Estimates from a network trained on simulations for possibly hypothetical materials (not calculations).

TiN(100)–1L h-BN interface | ML-r²SCAN+rVV10 with HSE06 band edges (remark: this method failed a lab check) | electron barrier: 1.30 eV